Estimates from a network trained on simulations for materials that may not exist (not first-principles results):

CsAc2F7 in #19 by ML-HSE06 -> formation enthalpy -3.91 eV per atom
film of AgAlSe2(101) [I-42d] on CaIn2P2(0001) [P63/mmc] by ML-r²SCAN+rVV10 with HSE06 band edges -> barrier height for holes going from the film to the substrate -1.27 eV